Values estimated by a neural network for known or invented materials (not calculations)

Sr4Ni3Au [Pmm2] by ML-r2SCAN => lowest plasma frequency ωp 1.99 eV